These calculated values have been blurred a little, so none is exact.

In this work, the pair binding energy (energy released on pairing) for Fermi level in the middle of the gap for a Si–vacancy defect pair (Si$_{Ge}$–V$_{O}$) in α-quartz GeO$_2$ (remark: Si_Ge–v_O(+2) may not be converged) at the approximate HSE06 hybrid DFT level is -0.46 eV.
Property: separation work; system: Au(001) on B-ended TiB2(0001) (aluminium diboride structure); approximate r²SCAN+rVV10 value: about 3.0 J/m^2.
Going by approximate HSE06 hybrid DFT, the ΔE$_m$ for migration in the (0 0 1) plane for interstitial Si (Si$_{i}$) diffusion in corundum Al$_2$O$_3$ (neutral charge state) should be 2.16 eV.
Q: What is the approximate HSE06 (VASP, unrelaxed, k points: 2) change in n-type Schottky barrier height for the gallium dopant replacing germanium at site 3 of atomic plane 5 (coordinated by 1 Ge and 3 Si) at the interface between Si$_{0.5}$Ge$_{0.5}$ and amorphous Ti$_{0.50}$(Si,Ge)0.50, sample 4? A: 0.93 eV.
For a Zr–vacancy defect pair (Zr$_{Y}$–V$_{O}$) in cubic Y$_2$O$_3$, the donor level (+/0) above E$_v$ at the approximate PBE0 level of theory is about 4.8 eV.
For a system consisting of the tungsten Σ5(310) boundary with an interstitial oxygen impurity at site #1, the approximate HSE06 (Ansatz, on a learned potential's structure, mesh ang: 24) segregation energy per defect is about -3.56 eV.
The table lists the approximate r2SCAN meta-GGA shift in band alignment of Al$_{0.5}$Ga$_{0.5}$As with respect to GaAs for the Sc-for-Al or Sc-for-Ga substitution at the heterointerface of Al$_{0.5}$Ga$_{0.5}$As on (001)-oriented GaAs (1.56×10¹⁴ per cm²) as about 0.0 eV.
The short answer is that the approximate r²SCAN (VASP, relaxed, k points: 6) impurity segregation energy from the bulk for Ga for Si in plane 4 (site 1, with 2 Ge and 2 Si as neighbours) at a contact of amorphous Ti0.62(Si,Ge)0.38 on Si0.5Ge0.5, sample 1 is about -0.2 eV.
The entry for interstitial Mn (Mn$_{i}$) diffusion in θ-Al$_2$O$_3$ (neutral charge state, unpaired electrons: 3) records the approximate r2SCAN meta-GGA upper bound on the migration barrier in the (2 0 $\bar{1}$) plane as 2.02 eV.
According to approximate HSE06 hybrid DFT, the metastable donor level (+/0) below E$_c$ for a P–O defect pair (P$_{Ge}$–O$_{i}$) in zinc blende Si$_{0.5}$Ge$_{0.5}$ (F$\bar{4}$3m, cubic, an ordered alloy) equals -0.14 eV.
